Estimates for ideal, clean interfaces

Compound  Theory  Remark  Work of separation W$_{sep}$ [J/m²]
body-centered cubic Ta(110) with a hexagonal SrAg$_{5}$(10-10) overlayer  estimated r2SCAN+rVV10  -  2.61
hexagonal Nb$_{2}$GaC(0001) with a body-centered tetragonal Pa(110) overlayer  estimated r2SCAN+rVV10  -  4.38
cubic YB$_{12}$(111) with a cubic ScPt(110) overlayer  estimated r2SCAN+rVV10  -  3.91
I41md NbAs(101) on Cmcm CrB(010)  estimated r2SCAN+rVV10  -  3.84
Ca(001) on an ε-TaN-type TaN(10−11) substrate  estimated r2SCAN+rVV10  this method has passed no lab check, and failed one on pairs that react  2.21
I4/mmm Ba3In2O6(001) on P3121 Se(10-10)  estimated r2SCAN+rVV10  -  0.47
rhombohedral Bi$_{4}$Se$_{3}$(0001) with a cubic TaIr$_{3}$(100) overlayer  estimated r2SCAN+rVV10  -  2.51
ferroelectric orthorhombic HfO$_{2}$(100) with a tetragonal Mo$_{5}$Si$_{3}$(100) overlayer  estimated r2SCAN+rVV10  this method failed a lab check: work of separation  1.91
P42/mnm CoGa3(111) on P63/mmc Pt2B(0001)  estimated r2SCAN+rVV10  -  3.19
tetragonal BaHfN$_{2}$(001) with a cubic RuAl(110) overlayer  estimated r2SCAN+rVV10  this method failed a lab check: work of separation  1.14
Cmcm CaTi2O4(010) on Fm-3m Al(110)  estimated r2SCAN+rVV10  -  1.81
orthorhombic SrHfO$_{3}$(010) with a tetragonal BaNb$_{7}$O$_{9}$(001) overlayer  estimated r2SCAN+rVV10  this method failed a lab check: work of separation  2.65
body-centered cubic Ta(110) with a monoclinic Cu$_{6}$Sn$_{5}$(001) overlayer  estimated r2SCAN+rVV10  -  3.34
cubic VN(100) with a monoclinic TaSb$_{2}$(001) overlayer  estimated r2SCAN+rVV10  -  2.24
cubic TiN(100) with an antifluorite Ir$_{2}$P(100) overlayer  estimated r2SCAN+rVV10  -  3.26
hexagonal Li$_{3}$P(0001) with a cubic FeRh(110) overlayer  estimated r2SCAN+rVV10  this method failed a lab check: work of separation  1.24
monoclinic TaON(100) with a trigonal Ta$_{2}$C(10-10) overlayer  estimated r2SCAN+rVV10  this method failed a lab check: work of separation  3.22
B1 ThSe(100) with a tetragonal V$_{3}$B$_{2}$(100) overlayer  estimated r2SCAN+rVV10  -  2.98
trigonal CaCd$_{2}$P$_{2}$(0001) with a rhombohedral SbI$_{3}$(0001) overlayer  estimated r2SCAN+rVV10  -  0.44
P4/nmm TmOI(001) on R-3m CdCN2(11-20)  estimated r2SCAN+rVV10  -  0.29
trigonal Ti$_{6}$O(0001) with a cubic Pd$_{13}$Te$_{3}$(111) overlayer  estimated r2SCAN+rVV10  -  4.53
cubic BaO(100) with a face-centered cubic Al(111) overlayer  estimated r2SCAN+rVV10  this method failed a lab check: work of separation  0.93
trigonal Ta$_{2}$C(10-10) with a 413 MAX phase AlTi$_{4}$N$_{3}$(0001) overlayer  estimated r2SCAN+rVV10  -  7.46
orthorhombic LaAsTe(101) with a cubic Ir(100) overlayer  estimated r2SCAN+rVV10  this method failed a lab check: work of separation  2.04
rhombohedral NaLuS$_{2}$(0001) with a tetragonal TiAl$_{3}$(001) overlayer  estimated r2SCAN+rVV10  this method failed a lab check: work of separation  0.52
orthorhombic Ti$_{3}$B$_{4}$(001) with a tetragonal YSi$_{2}$(001) overlayer  estimated r2SCAN+rVV10  -  3.14
rhombohedral CuRhO$_{2}$(11-20) with a hexagonal Zn(0001) overlayer  estimated r2SCAN+rVV10  this method failed a lab check: work of separation  2
cubic ZnSe$_{2}$(100) with a cubic GaSb(100) overlayer  estimated r2SCAN+rVV10  -  1.18
bcc Cs(100) with a monoclinic HfTe$_{3}$(001) overlayer  estimated r2SCAN+rVV10  -  1.04
tetragonal CdZnTe$_{2}$(112) [zincblende (110)] with a monoclinic CoGe(001) overlayer  estimated r2SCAN+rVV10  this method failed a lab check: work of separation  1.48
rhombohedral KTbS$_{2}$(0001) with a tetragonal TaAs(101) overlayer  estimated r2SCAN+rVV10  this method failed a lab check: work of separation  0.35
orthorhombic Mo$_{2}$C(010) with a rhombohedral Zr$_{3}$O(10-11) overlayer  estimated r2SCAN+rVV10  -  4.48